{"formula": "junction between InxGa1−xSb (x = 0.0625) and GaSb, coherently strained to (110)-oriented ZnTe", "xc": "ML-HSE06 + spin-orbit coupling", "remark": "this method failed a lab check", "VBM of In0.0625Ga0.9375Sb relative to GaSb [eV]": 0.01}
{"formula": "MgHfRh2", "sg": "I4/mmm", "case": "(110)-oriented surface", "xc": "ML-r2SCAN", "γ_surf [J/m^2]": 2.05}